Machine-learning estimates for materials that may not exist (not simulated directly).

## a-SiO<sub>2</sub>/a-HfO<sub>2</sub> (oxide layer: 75% La + 25% Mo)
ML-r²SCAN results
remark: a learned potential made the glass; this method failed a lab check; the HfO2 is largely crystalline
V<sub>t</sub> shift: -0.517 V